Surrogate-model predictions

Formula	Theory	Remark	Work of separation [J/m²]
Fe (110)/Th2N2Te (103)	ML-predicted r2SCAN+rVV10	this method failed a lab check: work of separation	2.23
NiAl(110) on ZrO2(210) (polar orthorhombic hafnia structure)	ML-predicted r2SCAN+rVV10	this method failed a lab check: a work of adhesion's change between two substrates	1.09
NiAs (10-11)/ZrTe3 (001)	ML-predicted r2SCAN+rVV10	-	1.11
YB6 (110)/Zr3Te (110)	ML-predicted r2SCAN+rVV10	-	4.84
FeNi3 (100)/Rb2SnCl6 (100)	ML-predicted r2SCAN+rVV10	this method failed a lab check: work of separation	0.38
Ti6O (0001)/Ge2ON2 (100)	ML-predicted r2SCAN+rVV10	this method failed a lab check: work of separation	4.65
ZrB2 (10-11)/Ta2C (0001)	ML-predicted r2SCAN+rVV10	-	4.65
Ti3Se4 (11-20)/PaN (100)	ML-predicted r2SCAN+rVV10	-	1.3